# Estimates from a network trained on simulations (not simulated directly)

With ML-DFT (r2SCAN), we obtain for a-Al2O3 covered by Sb3Ir, interfacial oxygen 2 nm⁻² (remark: a learned potential made the glass) a work of adhesion W_ad for rigid separation of 1.0 J m-2. With ML-DFT (r2SCAN), we obtain for AgFe on amorphous ZrO2 (remark: a learned potential made the glass) a work of adhesion W_ad for rigid separation of 0.5 J m-2. Calculations on a-HfSiO4 covered by crystalline WC with ML-DFT (r2SCAN) (remark: a learned potential made the glass) yield a work of adhesion W_ad for rigid separation of 0.8 J m-2. Calculations on a-ZrO2 covered by Hf3Ba, interfacial oxygen 2 nm⁻² with ML-DFT (r2SCAN) (remark: a learned potential made the glass) yield a work of adhesion W_ad for rigid separation of 3.3 J m-2. Calculations on Zr3Tl on amorphous Al2O3 with ML-DFT (r2SCAN) (remark: a learned potential made the glass) yield a work of adhesion W_ad for rigid separation of 1.8 J m-2. Calculations on a-ZrO2 covered by Sc3Sr with ML-DFT (r2SCAN) (remark: a learned potential made the glass) yield a work of adhesion W_ad for rigid separation of 4.2 J m-2. With ML-DFT (r2SCAN), we obtain for crystalline W on amorphous ZrO2 (remark: a learned potential made the glass) a work of adhesion W_ad for rigid separation of 3.1 J m-2. With ML-DFT (r2SCAN), we obtain for a-HfO2 covered by TaV (remark: a learned potential made the glass) a work of adhesion W_ad for rigid separation of 3.5 J m-2.